Machine-learning estimates, not calculations

Compound; Theory; Remark; Interfacial work of separation [J m-2]
hexagonal Ta5N6(10-10)/trigonal GeO2(10-11); ML-predicted r²SCAN+rVV10; this method failed a lab check: work of separation; 3.08
P63/mmc Ta3AlC2(0001) on Pnma LaFeO3(100); ML-predicted r²SCAN+rVV10; this method failed a lab check: work of separation; 2.52
Au(001)/scheelite-structured BaWO4(101); ML-predicted r²SCAN+rVV10; this method failed a lab check: a work of adhesion's change between two substrates; 0.5
fcc Rh(111)/cubic LaRh2(110); ML-predicted r²SCAN+rVV10; -; 3.83
Cu(111)/B-terminated aluminium diboride-structured TiB2(0001); ML-predicted r²SCAN+rVV10; this method has passed no lab check, and failed one on pairs that react; 4.1
Fm-3m NbC(100) on Cmcm NiB(010); ML-predicted r²SCAN+rVV10; -; 2.32
Sb(0001)/Zr-terminated 211 MAX-structured Zr2SnC(0001); ML-predicted r²SCAN+rVV10; this method has passed no lab check, and failed one on pairs that react; 2.79
hexagonal Ti(10-10)/orthorhombic NiGe(001); ML-predicted r²SCAN+rVV10; -; 4.21
W(110)/rock salt-structured ScN(001); ML-predicted r²SCAN+rVV10; this method failed its lab check; 2.39
hexagonal SrIn2P2(0001)/monoclinic CaGa4O7(110); ML-predicted r²SCAN+rVV10; -; 1.63
tetragonal Ba3TiS5(001)/tetragonal RbN3(001); ML-predicted r²SCAN+rVV10; -; 0.72
orthorhombic SrHfO3(101)/cubic GaAs(100); ML-predicted r²SCAN+rVV10; -; 1.37
cubic V3Si(110)/orthorhombic Ca3AsN(100); ML-predicted r²SCAN+rVV10; this method failed a lab check: work of separation; 2.67
cubic GaP(111)B/wurtzite-stannite Cu2MgSiSe4(010); ML-predicted r²SCAN+rVV10; -; 0.83
tetragonal Nb4O5(101)/orthorhombic CuTe(001); ML-predicted r²SCAN+rVV10; -; 1.33
bcc W(111)/tetragonal WSi2(001); ML-predicted r²SCAN+rVV10; -; 4.76
P63/mmc Hf(0001) on Cmcm CsCuO(100); ML-predicted r²SCAN+rVV10; this method failed a lab check: work of separation; 1.86
tetragonal Fe2B(001)/trigonal Pd3P2S8(0001); ML-predicted r²SCAN+rVV10; this method failed a lab check: work of separation; 1.05
cubic ScN(100)/orthorhombic MgB4(101); ML-predicted r²SCAN+rVV10; -; 2.36
P6/mmm ThIr5(11-21) on Fd-3m C(111); ML-predicted r²SCAN+rVV10; this method failed a lab check: work of separation; 4.75
cubic Ir(111)/orthorhombic PbBi2S4(001); ML-predicted r²SCAN+rVV10; this method failed a lab check: work of separation; 2.03
cubic YZn(110)/1T-PdTe2(0001); ML-predicted r²SCAN+rVV10; -; 2.25
tetragonal CuAl2(110)/hexagonal Tm(0001); ML-predicted r²SCAN+rVV10; -; 3.07
tetragonal Cr5B3(101)/cubic CuCl(110); ML-predicted r²SCAN+rVV10; this method failed a lab check: work of separation; 2.14